Machine-learning estimates, not calculations

With ML-estimated HSE, we obtain for the Mn–La complex (Mn_Al–La_Al) in sapphire (aluminium oxide) an E_bind (La_Al⁰ + Mn_Al⁰ -> (La_Al-Mn_Al)⁰, energy cost of separating the pair) of 0.43 eV.
With surrogate HSE, we obtain for Se on O's site next to interstitial H in cubic Y2O3 (Ia-3) (remark: shallow levels aren't counted) a (+/-) CTL above the VBM of 3.54 eV.